Calculated results with some random noise added

monoclinic ZrO2 in P21/c, C occupying one O site immediately neighbouring a single La atom replacing Zr by approximate HSE06 -> energy gain upon C_O(-2) + La_Zr(-1) → C_O–La_Zr(-3) -0.89 eV
corundum (Al2O3), Ca_Al-V_Al complex by approximate HSE06 (remark: Ca_Al–v_Al(0) can rearrange into a lower defect; Ca_Al–v_Al can rearrange into a lower defect; v_Al can rearrange into a lower defect) -> binding energy with pair and constituents neutral 1.87 eV
wurtzite GaN, Cd replacing a Ga atom paired with interstitial H by approximate HSE06 -> binding energy evaluated at the valence band's top 0.55 eV
monoclinic HfO2 in P21/c, La on Hf's site next to Ta on Hf's site by approximate HSE06 -> fixed-charge binding energy (q = -2) -0.02 eV
β-Ga2O3 in C2/m, 1NN complex of a single Zn atom replacing Ga with Ca on the Ga sublattice by approximate HSE06 -> binding energy (positive if they attract) (Ca_Ga(-1) + Zn_Ga(-1) → Ca_Ga–Zn_Ga(-2)) -0.41 eV
bixbyite In2O3, nearest-neighbor pair of a H_i interstitial and Mo in place of one In atom by approximate HSE06 -> complex binding energy with E_F at mid-gap -0.56 eV
diamond, Al_C-As_C complex by approximate HSE06 -> binding energy (positive if they attract) (between neutral defects) 3.76 eV
2H-AlN, N interstitial by approximate HSE06 -> -1/-3 thermodynamic level (from VBM) 4.83 eV
diamond-cubic Ge, first-neighbour pair formed by substitutional B on the Ge site and the As-on-Ge substitution by approximate HSE06 -> binding energy associated with As_Ge(+1) + B_Ge(-1) → As_Ge–B_Ge(0) 0.42 eV
InP, Ni in interstitial configuration [0], zinc-blende by approximate r2SCAN -> energy barrier for diffusion (excluding formation) (in all three dimensions) 1.01 eV
α-quartz SiO2, single Si vacancy paired with Li at an interstitial site at nearest-neighbour distance by approximate HSE06 (remark: v_Si(-3) may not be converged) -> energy lowering upon pairing, v_Si(-3) + Li_i(+1) → v_Si–Li_i(-2) 5.29 eV
4H-SiC, chlorine in place of one carbon atom by approximate HSE06 -> location of ε(+3/+2) above the valence band edge 2.04 eV
bixbyite Y2O3, diffusing Ag interstitials carrying total charge +1 by approximate r2SCAN -> diffusion barrier (in all three dimensions) 0.53 eV
crystalline InGaZnO4, with Ga and Zn ordered in rows, 1NN complex of the Sn_In substitutional defect with a single F interstitial by approximate HSE06 (remark: Sn_In–F_i(0) is lower with its parts further apart; Sn_In–F_i can rearrange into a lower defect; F_i can rearrange into a lower defect) -> energy lowering upon pairing, Sn_In(+1) + F_i(-1) → Sn_In–F_i(0) 0.03 eV
zinc-blende GaP in F-43m, nearest-neighbor pair of a H atom at an interstitial site and a V_Ga vacancy by approximate HSE06 -> -1/-2 thermodynamic level (from VBM) 0.7 eV
YF3, +1 state of the Br interstitial, orthorhombic by approximate HSE06 -> migration barrier (along [0 1 0]) 0.89 eV